Provenance: each value below was estimated by a machine-learned model emulating the named method, and none was calculated or measured. Some random noise has been added.

Note that the ML-predicted HSE06 neutral complex binding energy for an adsorbed Ru atom taken up by the Se monovacancy in MoSe2 monolayer is 2.5 eV.
If ML-predicted HSE06 is used for a La–S defect pair (LaAl–SO) in corundum (aluminium oxide), the resulting E$_{bind}$ for neutral defects (> 0 is attractive) is 0.6 eV.
Checked the ML-predicted HSE06 binding energy (positive if they attract) (between neutral defects) for a pair made of a Co-for-B substitution and a Cr-for-B substitution (Co_{B}–Cr_{B}) in h-boron nitride (P63/mmc) and got 1.9 eV.
System: Au on Hf's site next to interstitial Cu in monoclinic HfO2 (P21/c); functional: ML-predicted HSE06; association energy (positive = bound) for neutral pair from neutral constituents: 4.9 eV.
At the ML-predicted HSE06 level, the association energy (energy released on pairing, with all species neutral) for the Te-on-S substitution as a nearest neighbour of one Co atom in place of a host W atom in WS2 monolayer is 1.0 eV.
Checked the ML-predicted HSE06 binding energy for neutral pair from neutral constituents (energy cost of separating the pair) for a chlorine–lithium defect pair (Clᵢ–Liᵢ) in monoclinic zirconium(IV) oxide and got about 3.65 eV.
The ML-predicted HSE06 functional places the E$_{bind}$ (positive = bound) for neutral defects for a vacancy of Ce next to Sb on O's site in ceria (CeO2) (Fm-3m) at about 7.2 eV.
System: a complex of a zirconium atom occupying a silicon lattice site and an interstitial vanadium atom in 4H-CSi (P6_3mc, No. 186); functional: ML-predicted HSE06; binding energy (positive if they attract) (between neutral defects): about 0.9 eV.
We report the ML-predicted HSE06 binding energy (positive if they attract) (between neutral defects) for the Zn–As complex (Zn_i–As_O) in θ-aluminum oxide as 4.1 eV.
Turning to the Fe(Si)-H(O) complex in alpha-quartz SiO₂ (P3₂21, No. 154), the ML-predicted HSE06 association energy (neutral pair from neutral constituents, positive = bound) amounts to about 2.0 eV.
The ML-predicted HSE06 data give the pairing energy (positive = bound) for neutral pair from neutral constituents for the complex formed by Ti-site Nb and Ti-site Fe (Nb_Ti–Fe_Ti) in rutile (TiO₂) as 2.71 eV.
If you need the binding energy (positive if they attract) (between neutral defects) for a defect pair of a substitutional N impurity at the O site and interstitial Fe in B4 zinc monoxide, ML-predicted HSE06 gives 2.96 eV.
